Values estimated by a neural network for real and hypothetical materials (not simulated directly).

According to ML-r2SCAN meta-GGA, Ta5B6 on Cd2SeTe(001) has an interface energy of 1.6 J/m².
At the ML-r2SCAN meta-GGA level, TiAl3 on InGaAs2(110) shows an interface energy of 1.0 J/m².
At the ML-r2SCAN meta-GGA level, the InAlP2 (001)/NbH2 interface shows an interface energy of 0.7 J/m².
According to ML-r2SCAN meta-GGA, the β-Ga2O3 (010)/PdIn interface has an interface energy of 1.5 J/m².